Calculated results with some random noise added

approximate DFT-HSE06 gives an Al–F defect pair (Al_Hf–F_O) in HfO2 (space group Pca21, no. 29) (remark: the host may rearrange around Al_Hf–F_O(+2)) a (+2/+1) charge transition level above the VBM of 0.34 eV.